Predictions of a model fitted to DFT for materials that may not exist (not calculations).

We ran ML-r²SCAN on C7H6O2S5 (#4) and found that its predicted Eg is 2.24 eV. We ran ML-r²SCAN+rVV10 on 2L 1T-Nb2AsS2 (remark: this method failed a lab check) and found that its work of separation is 0.398 J/m2. We ran ML-r²SCAN+rVV10 with HSE06 band edges on NiSi(111) deposited on Rb2O(110), fit 3 (remark: this method failed a lab check) and found that its Schottky barrier height for electrons is 0.76 eV. When Mn4Ga3Ge(21-31) (#146) is calculated with ML-RPBE, the DFT-RPBE adsorption energy E_ads of C is 2.20 eV. We ran ML-r²SCAN on non-crystalline Si24.6Sc10.5O64.9 (remark: a learned potential made the glass) and found that its predicted bandgap with tail states is 4.33 eV. When Fe7Ge4 (#63) is calculated with ML-r²SCAN, the free-carrier plasma frequency is 2.93 eV. We ran ML-r²SCAN with hybrid band edges on amorphous Ti0.9P0.1O1.95 on SiGe3 (remark: a learned potential made the glass; this method failed a lab check) and found that its conduction band offset of Ti0.9P0.1O1.95 with respect to SiGe3 is 0.88 eV. We ran ML-PBEsol + SOC on SrHf6S9F3 (#17) and found that its electron-phonon resistivity at 300 K is 125 micro-ohm cm. When amorphous Nb61W18Ti17Sr4 oxide is calculated with ML-r²SCAN with HSE06's shift (remark: a learned potential made the glass; this method failed a lab check), the predicted Eg (Tauc) is 4.07 eV. We ran ML-r²SCAN on an amorphous SiO2/HfO2 gate stack with 50% B–50% V oxide dipole layer (remark: a learned potential made the glass; this method failed a lab check; the HfO2 is largely crystalline) and found that its Vth change is -0.195 V. We ran ML-r²SCAN+U on Ca4Mn5Fe3O15 (#59) and found that its predicted Eg is 0.47 eV. When Sr2MgSb2 (#36) is calculated with ML-r²SCAN+rVV10, the effective hole mass is 0.52 mₑ.